{"compound": "melt-quenched amorphous Zn0.75Mg0.18Ta0.07O1.1", "method": "ML-r²SCAN+rVV10", "remark": "a learned potential made the glass", "Young's modulus [GPa]": 97}